CoSiON (Pca2₁, no. 29) / ML-HSE / clamped-ion dielectric permittivity ε(∞) 5.03
Ca₂GeSiN₄ (I-4, no. 82), Se-for-N substitution / ML-r2SCAN with HSE06 band edges (remark: further charges may be stable) / E(0/1-) - E_VBM 3.48 eV
La₂HgB₁₀O₁₉ (C2/c, no. 15) / ML-HSE / clamped-ion dielectric permittivity ε(∞) 3.05
SrSiAsSb(2 0 -1) surface (P2₁, no. 4), from the bulk band edges / ML-r²SCAN / ionization energy 4.06 eV
BiCd2SbAt4 (P2/m) / ML-HSE / predicted band-gap energy 0.56 eV
Al₂CdGeAs₄ (I-42m, no. 121), temperature: 300 / ML-r²SCAN / mean κ_lat at 300 K with no phonon–isotope scattering (r2SCAN phonon BTE) 15.9 W/m-K
In₀.₅Al₀.₅As₀.₆₈₇₅P₀.₃₁₂₅–Al₀.₅Ga₀.₅As₀.₈₇₅P₀.₁₂₅ heterointerface on InP(001) / ML-HSE06 + SOC (remark: this method failed a lab check) / valence band discontinuity ΔEv (positive if higher in In₀.₅Al₀.₅As₀.₆₈₇₅P₀.₃₁₂₅) -0.24 eV
InP/In0.25Al0.625Ga0.125As on GaAs(001) / ML-HSE06 + SOC (remark: this method failed a lab check) / conduction band discontinuity ΔEc (positive if higher in In₀.₂₅Al₀.₆₂₅Ga₀.₁₂₅As) 0.46 eV